Fm-3m Rh(110) on Pm-3m Sr3BiN(110) by ML-r2SCAN+rVV10 with HSE06 band edges (remark: this method failed a lab check) -> p-type Schottky barrier 0.22 eV
Im-3m Ta(110) on C2221 Y3TaO7(010) by ML-r2SCAN+rVV10 with HSE06 band edges (remark: this method failed a lab check) -> p-type Schottky barrier 3.80 eV
film of hexagonal TaB2(0001) on rhombohedral RbLaO2(0001) by ML-r2SCAN+rVV10 with HSE06 band edges (remark: this method failed a lab check) -> p-type Schottky barrier 0.68 eV
film of tetragonal ZrSiS(001) on hexagonal BaNiO3(10-10) by ML-r2SCAN+rVV10 with HSE06 band edges (remark: this method failed a lab check) -> p-type Schottky barrier 1.35 eV
I4/m Hf5Te4(100) on P-3m1 SrMg2As2(0001) by ML-r2SCAN+rVV10 with HSE06 band edges (remark: this method failed a lab check) -> p-type Schottky barrier 0.91 eV
film of cubic Ta3Al2C(100) on cubic ZnGa2O4(100) by ML-r2SCAN+rVV10 with HSE06 band edges (remark: this method failed a lab check) -> p-type Schottky barrier 3.93 eV
film of orthorhombic IrGe(001) on tetragonal Ba2ZrO4(001) by ML-r2SCAN+rVV10 with HSE06 band edges (remark: this method failed a lab check) -> p-type Schottky barrier 3.57 eV
film of hexagonal Ta2AlC(0001) on cubic CoCr2O4(110) by ML-r2SCAN+rVV10 with HSE06 band edges (remark: this method failed a lab check) -> p-type Schottky barrier 2.14 eV